ML-r²SCAN with hybrid band edges gives an amorphous N2Ti2O9 gate dielectric on InAs (remark: a learned potential made the glass; this method failed a lab check) an E_c(insulator) - E_c(semiconductor) of 2.3 eV.
ML-r²SCAN with hybrid band edges gives an amorphous B0.7Mg0.3O0.98N0.25 gate dielectric on GaN (remark: a learned potential made the glass; this method failed a lab check) an E_c(insulator) - E_c(semiconductor) of 3.6 eV.
ML-r²SCAN with hybrid band edges predicts that amorphous Hf0.9Ca0.1O1.9 on InGaAs2 (remark: a learned potential made the glass; this method failed a lab check) has an E_c(insulator) - E_c(semiconductor) of 2.9 eV.
ML-r²SCAN with hybrid band edges gives amorphous Y0.6Er0.4O1.5 on InP (remark: a learned potential made the glass; this method failed a lab check; 4f levels left out) an E_c(insulator) - E_c(semiconductor) of 2.3 eV.
ML-r²SCAN with hybrid band edges predicts that amorphous La0.7Ti0.3O1.41N0.16 on monolayer WSe2 (remark: a learned potential made the glass; this method failed a lab check) has an E_c(insulator) - E_c(semiconductor) of 2.6 eV.
ML-r²SCAN with hybrid band edges gives an amorphous Sn0.8Lu0.2O1.9 gate dielectric on InGaSb2 (remark: a learned potential made the glass; this method failed a lab check) an E_c(insulator) - E_c(semiconductor) of 0.1 eV.
ML-r²SCAN with hybrid band edges gives an amorphous Al0.9Ti0.1O1.55 gate dielectric on GaAs (remark: a learned potential made the glass; this method failed a lab check) an E_c(insulator) - E_c(semiconductor) of 1.9 eV.
ML-r²SCAN with hybrid band edges gives amorphous Sn0.8Si0.2O2 on 4H-SiC (remark: a learned potential made the glass; this method failed a lab check) an E_c(insulator) - E_c(semiconductor) of -1.6 eV.